Neural-network predictions for known or invented materials (not calculations)

With ML-r²SCAN+rVV10, we obtain for Bi2InO2S2Br [I4mm] an atomisation energy per atom of 3.71 eV per atom.
With ML-r²SCAN shifted to the HSE06 gap+SOC, we obtain for rhombohedral Na2TlCrCl6 [R-3] an absorption coefficient at 589 nm from direct transitions of 0.0 per μm.
With ML-DFT-r2SCAN, we obtain for Y8HfNb7Fe8Co8 [F-43m] an imaginary dielectric function ε2 (interband only) at 2 eV of 27.9.
With ML-DFT-r2SCAN, we obtain for monoclinic Ba3Na7Ga4 [C2/m] an imaginary dielectric function ε2 (interband only) at 0.5 eV of 55.
With ML-r²SCAN+rVV10, we obtain for the cubic GeTe(100)/cubic RbGeI3(110) interface a shortest interatomic distance across the interface of 3.04 Å.
With ML-r²SCAN+rVV10, we obtain for monoclinic C14H12ClCuV2O4 [C2/c] a hole density-of-states effective mass of 13.2 mₑ.
With ML-DFT-r2SCAN, we obtain for monoclinic Te8PtAl2 [C2/m] a smallest principal plasma frequency of 0.71 eV.
With ML-DFT-r2SCAN, we obtain for tetragonal Ca2Ir4GaTa3 [P-4m2] a mean imaginary part of the interband dielectric function from 800 to 2500 nm of 31.3.
Calculations on RuAl6Si2 [P-62m] with ML-DFT-r2SCAN (remark: probably metallic, and in good metals electrons carry most of the heat) yield a minimum phonon thermal conductivity of 1.34 W m⁻¹ K⁻¹.
Calculations on ZnTi4O5 [Immm] with ML-DFT-r2SCAN yield a hydrostatic bulk modulus of 196 GPa.
Calculations on tetragonal Y5AsBi4 [I4/m] with ML-r²SCAN+rVV10 yield an imaginary dielectric function ε2 (interband only) at 1.25 eV of 13.9.
Calculations on hexagonal LiFe [P6/mmm] with ML-DFT-r2SCAN yield an imaginary dielectric function ε2 (interband only) at 0.75 eV of 24.6.
With ML-DFT-r2SCAN, we obtain for trigonal Ba3AlRuSi2 [P-3m1] an imaginary dielectric function ε2 (interband only) at 0.75 eV of 20.8.
With ML-r²SCAN+rVV10, we obtain for Sr3La3U2Tl [Pm] a D(EF) of 0.85 per eV per atom.
Calculations on orthorhombic CrGaLi [Cmmm] with ML-DFT-r2SCAN yield a Debye characteristic temperature of 437 K.
Calculations on Sr-ended cubic perovskite-type SrMoO3(001) with a Cr(110) overlayer with ML-r²SCAN+rVV10 yield an interfacial separation of 2.47 Å.
With ML-DFT-r2SCAN, we obtain for tetragonal Y2Sc5Fe2C5 [I-4m2] a vibrational Helmholtz free energy at 1000 K of -244 meV atom⁻¹.
With ML-r²SCAN+rVV10, we obtain for orthorhombic SrSn3Se4 [Cmmm] a root-mean-square Fermi velocity of 4.92 ×10⁵ m/s.
With ML-DFT-r2SCAN, we obtain for monoclinic Sr2Sc3Ag4 [C2/m] a reflectivity for light of wavelength 650 nm of 57.5 %.
With ML-r²SCAN+SOC, we obtain for orthorhombic Fr2Zn3S4 [Ibam] an Eg (r2SCAN+SOC) of 3.15 eV.
Calculations on triclinic K2Sc3Ga3Ag12Te16 [P-1] with ML-r²SCAN+rVV10 yield a vibrational Helmholtz free energy at 298 K of -67 meV atom⁻¹.
With ML-DFT-r2SCAN, we obtain for orthorhombic Ti5Co2Ir2Ru [Pnma] a reflectivity for light of wavelength 550 nm of 52.4 %.
With ML-r²SCAN+rVV10, we obtain for the hexagonal V2AlC(0001)/cubic YN(100) interface a potential step due to the interface dipole of 2.27 eV.
Calculations on tetragonal La2BeGa2Cu6Ge4 [P4/nmm] with ML-DFT-r2SCAN yield a lateral contraction ratio ν of 0.269.